Surrogate-model predictions

[estimated DFT-r2SCAN] hexagonal SiC (P6₃mc, no. 186), C-vacancy-assisted migration of C-site In, 4H, 1+ charge state: migration barrier = 6.66 eV
[estimated DFT-HSE06] tetragonal SnO₂ (P4₂/mnm, no. 136), Mo interstitial migration, rutile, 2+ charge state: migration barrier = 1.19 eV